# Neural-network predictions (not calculations)

Calculations on a (001)-oriented surface of tetragonal N₇P₃Sb₂ (P4̄2₁m) with ML-r²SCAN yield an ionisation energy of 5.09 eV. With ML-r²SCAN+rVV10, we obtain for a (0001)-oriented surface of hexagonal B₄S₄Se₅Te₃ (P6̄2c) an ionisation energy of 5.33 eV.